ML-r²SCAN predicts that TiIr2Ni in Ama2 has a reflectivity (650 nm) of 59.3 %.